Ge27.6Ta8.3O40.4N23.7 glass by ML-r2SCAN (remark: a learned potential made the glass) -> form. energy -1.66 eV/atom
Mg-doped SiO2 glass (14 cation % Mg) by ML-r2SCAN (remark: a learned potential made the glass) -> form. energy -2.90 eV/atom
gallium-silicon-arsenic glass (59 at.% Ga, 27 at.% Si and 14 at.% As) by ML-r²SCAN+D3 (remark: a learned potential made the glass) -> form. energy -0.43 eV/atom
silicon-arsenic-sulfur glass (5 at.% Si, 5 at.% As and 90 at.% S) by ML-r²SCAN+D3 (remark: a learned potential made the glass) -> form. energy -0.08 eV/atom